Estimates, from a fitted model

Columns: ML-estimated electron effective mass [m₀]; ML-estimated modulus of compression [GPa]; ML-estimated forbidden gap [electronvolts]; ML-estimated Debye temperature θ_D [K]
Hf2TeS3 0.56 37.1 1.0 209
Zn3GeTe5 0.364 36.4 1.1 208
Ba0.97Pr0.03SnO3 (Pnma) 0.259 166 3.5 506
SiHg2S4 0.251 42.2 2.5 189
cadmium nitride 0.0484 112 0.41 279
LiCs2HgBr5 0.450 12.8 3.4 106
Ta3F7 3.74 84 1.6 284
Li10Cu6Sb4O21 10.6 104 2.3 494
BaMg2As2O8 0.433 65 5.3 418
Cd1.45In1.1Sn0.45O1.6S2.4 (Fd-3m) 0.166 89 2.1 260
AlInNi3O6 0.352 192 3.2 516
gallium monoxide 0.418 95 3.4 375
Cu0.066Fe0.264VSe2 8.2 69 0.40 258
InAgP2 0.215 75 0.67 258
TiTe0.98Ag2W0.02O6 0.52 113 2.4 323
Pb0.34Sn0.66S (Fm-3m) 0.108 52 0.40 217
palladium sulfite 3.23 22.7 2.6 224
MgAgSb3S9 0.55 32.8 1.7 235
P0.08As0.92I3 1.05 9.1 2.3 108
TlO 0.56 59 1.4 164
Ga5CuS8 0.271 58 2.6 323
Zn2Si (Fm-3m) 0.294 77 0.9 404
Zn0.115Cd1.035In1.7Sn0.15O4 0.216 156 3.1 361
CsYO2 (R-3m) 0.57 85 4.8 338
Na2MnBr4 1.75 20.5 4.4 181
Cd1.035Ca0.115In1.7Sn0.15O4 0.226 156 3.2 361
Pb0.82Sn0.18Se 0.0475 52 0.05 176
In0.8Al1.2S3 0.376 39.3 3.1 291
Zn0.9Cd0.1Se 0.139 63 2.5 262
RbSe 0.56 16.3 1.9 150
Mn1.15Ga1.7Pb0.1425Ge0.0075O4 0.372 174 3.4 488
NaTl3Br4 0.365 18.1 3.1 119